Surrogate-model predictions (not calculations):

| formula | space group | case | method | remark | result |
|---|---|---|---|---|---|
| tetragonal NiLa<sub>2</sub>Bi<sub>2</sub>(112) slab | P4/nmm | - | ML-DFT-r2SCAN | - | surface energy σ 0.74 J/m² |
| amorphous Sb57Sr43 oxynitride with 33% N | - | - | ML-DFT-r2SCAN | a learned potential made the glass | predicted bandgap with tail states 2.20 eV |
| cubic PtNi<sub>7</sub> | Fm-3m | - | ML-DFT-PBEsol | - | room-temperature resistivity 3.26 μΩ·cm |
| hexagonal ZnCo<sub>3</sub>Hg<sub>2</sub>(0001) slab | P6/mmm | - | ML-DFT-r2SCAN | - | ΔE_CO* (r2SCAN) -1.26 eV |
| Li5MnH8 | No. 65 | - | ML-DFT-r2SCAN | - | effective mass of holes 9.4 m0 |
| Ni<sub>2</sub>Ga<sub>3</sub>/InAlAs<sub>2</sub>(001) Schottky junction | - | - | ML-DFT-r2SCAN | - | γ<sub>int</sub> 1.08 J/m² |
| CoNiAlSi2 | P3m1 | (11-20) surface | ML-DFT-r2SCAN | - | E<sub>vac</sub> − E<sub>F</sub> 4.85 eV |
| ScHfCo2 | Fm-3m | - | ML-DFT-r2SCAN | - | formation energy -0.38 eV/atom |
| hexagonal LaVPd<sub>3</sub>(0001) slab | P6<sub>3</sub>/mmc | - | ML-r2SCAN+rVV10 | - | surface energy σ 1.61 J/m² |
| Er2Au4AlBi | P-3m1 | - | ML-DFT-r2SCAN | - | K<sub>0</sub> 103 GPa |
| orthorhombic BaLu<sub>2</sub>O<sub>4</sub> | Cmcm | - | ML-PBE0 | - | total (electronic + ionic) dielectric constant 19.4 |
| a-Te<sub>46</sub>Se<sub>54</sub> | - | - | ML-r2SCAN+D3 | a learned potential made the glass | formation energy 0.10 eV/atom |
| hexagonal SrGaAsO(10-10) slab | P6<sub>3</sub>mc | - | ML-DFT-r2SCAN | - | IP 4.21 eV |
| cubic ZnTe | F-43m | vacant zinc site (Va<sub>Zn</sub>) | ML-DFT-r2SCAN | further charges may be stable | acceptor ionization energy (-1/0) 0.20 eV |
| triclinic C<sub>10</sub>H<sub>5</sub>Cl<sub>2</sub>NO<sub>2</sub> | P-1 | - | ML-DFT-HSE06 | - | predicted energy band gap 3.23 eV |
| monoclinic TlBi<sub>4</sub>Rh<sub>6</sub>GaS<sub>18</sub> | Pm | neutral vacant sulfur site (Va<sub>S</sub>), S-rich | ML-HSE06+D3 | - | energy of formation 1.15 eV |
| monoclinic Zr<sub>3</sub>Si<sub>2</sub>As<sub>3</sub>PAu<sub>6</sub> | Pm | Au–As antisite pair, charge: 0 | ML-DFT-r2SCAN | - | formation energy of a close antisite pair 1.22 eV |
| GaSb/In0.25Al0.75As0.1875Sb0.8125 on GaSb(001) | - | - | ML-HSE06 + SOC | this method failed a lab check | VBM of GaSb relative to In<sub>0.25</sub>Al<sub>0.75</sub>As<sub>0.1875</sub>Sb<sub>0.8125</sub> 0.39 eV |
| BaPb on amorphous HfO2 | - | - | ML-DFT-r2SCAN | a learned potential made the glass; this method failed a lab check | effective workfunction Φ<sub>eff</sub> 3.29 eV |
| triclinic Cr<sub>3</sub>Sb(AsZn<sub>4</sub>)<sub>6</sub> | P1 | - | ML-r2SCAN+U | - | K<sub>0</sub> 74 GPa |
| tetragonal AgCd<sub>2</sub>AlS<sub>4</sub>(001) slab | I-42m | - | ML-DFT-r2SCAN | - | IP 5.68 eV |
| monolayer GaSe on an Au(111) electrode | - | - | ML-r2SCAN+rVV10 | - | unrelaxed work of adhesion 0.50 J/m² |
| NbB<sub>2</sub>/InGaAs<sub>2</sub>(110) Schottky junction | - | - | ML-DFT-r2SCAN | - | γ<sub>int</sub> 1.32 J/m² |
| NiSi/H-terminated diamond(111) Schottky junction | - | - | ML-DFT-r2SCAN | - | γ<sub>int</sub> 0.84 J/m² |